Surrogate-model predictions

At the ML-estimated HSE06 level, a substitutional Sc impurity at the Si site neighboring the Fe interstitial in 4H-silicon carbide (P6_3mc) (remark: shallow levels aren't counted) shows a charge-state transition level (+/0) under the CBM of 2.23 eV.
According to ML-estimated HSE06, a substitutional Na impurity at the Hf site neighboring the Li interstitial in baddeleyite-type hafnia (remark: shallow levels aren't counted) has a charge-state transition level (+/0) referenced to the VBM of 0.56 eV.